Estimates for ideal, clean interfaces

Pm-3m ScF3(110) on Pm-3m BaSnO3(110); ML-estimated r2SCAN+rVV10; work of separation: 2.27 J/m²
ε-Ni3N(11-21)/hexagonal YCu5(10-10); ML-estimated r2SCAN+rVV10; work of separation: 3.66 J/m²
cubic YMg(100)/cubic Ir(100); ML-estimated r2SCAN+rVV10; work of separation: 4.9 J/m²
cubic CaSe(100)/rhombohedral KLaTe2(0001); ML-estimated r2SCAN+rVV10; work of separation: 0.2 J/m²
cubic Mo3Si(100)/CrB-type NiB(010); ML-estimated r2SCAN+rVV10; work of separation: 3.68 J/m²
Pm-3m CoGa(111) on P63/mmc Ta2GaC(0001); ML-estimated r2SCAN+rVV10; work of separation: 5.13 J/m²
hexagonal AuSn(0001)/tetragonal Y2BiO2(103); ML-estimated r2SCAN+rVV10; work of separation: 1.28 J/m²
tetragonal TiSb2(110)/hexagonal close-packed Lu(0001); ML-estimated r2SCAN+rVV10; work of separation: 2.73 J/m²
rhombohedral PtTe(0001)/hexagonal Sc5Ge3(0001); ML-estimated r2SCAN+rVV10; work of separation: 1.83 J/m²
hexagonal VB2(10-11)/rhombohedral BaGeF6(01-12); ML-estimated r2SCAN+rVV10 (remark: this method failed a lab check: work of separation); work of separation: 0.67 J/m²
Fm-3m YP(100) on Fm-3m SrSe(100); ML-estimated r2SCAN+rVV10 (remark: this method failed a lab check: work of separation); work of separation: 0.47 J/m²
P6/mmm YCo5(0001) on Fm-3m Ca(111); ML-estimated r2SCAN+rVV10; work of separation: 2.73 J/m²
Fd-3m MgCu2(110) on P41212 SiO2(100); ML-estimated r2SCAN+rVV10 (remark: this method failed a lab check: work of separation); work of separation: 2.82 J/m²
monoclinic Ni3Sn4(100)/trigonal Sm2O2Se(01-11); ML-estimated r2SCAN+rVV10 (remark: this method failed a lab check: work of separation); work of separation: 1.31 J/m²
tetragonal CoSn2(110)/cubic Fe4N(111); ML-estimated r2SCAN+rVV10; work of separation: 3.54 J/m²
C2/m NbTe2(20-1) on P63/mmc Ho(0001); ML-estimated r2SCAN+rVV10; work of separation: 2.08 J/m²